ordered BeSe0.8S0.2 (Immm) by ML-r2SCAN meta-GGA => electronic contribution to the dielectric constant 5.76
LaPO4 (010) covered by K (110) by ML-r²SCAN+rVV10 (remark: this method failed a lab check) => work of separation W_sep 0.37 J/m²
amorphous Al62Ta38 oxynitride with 50% N by ML-r²SCAN+rVV10 (remark: a learned potential made the glass) => energy of formation from the elements -2.18 eV atom⁻¹
P-6m2 TaN(11-20) on Fm-3m SrO(100) by ML-r²SCAN+rVV10 (remark: this method failed a lab check) => work of separation W_sep 1.72 J/m²